Predictions of a model fitted to DFT for known or invented materials (not first-principles results):

When the PtCoO2–H-terminated diamond(110) interface is calculated with ML-r2SCAN with HSE06 band edges (remark: this method failed a lab check), the electron barrier is 4.91 eV.
We ran ML-r2SCAN+rVV10 on 1T-TaSe2/monolayer HfSe2 and found that its unrelaxed work of separation is 0.26 J/m².
When Ba migration by the vacancy mechanism in Ba5Nb4O15 (P-3c1) (charge: 2, path: the easiest) is calculated with ML-HSE06 on a learned potential's paths, the migration barrier is 0.84 eV.
When NiRh2Sb3 (C2/m) is calculated with ML-r2SCAN+rVV10, the bulk modulus is 143 GPa.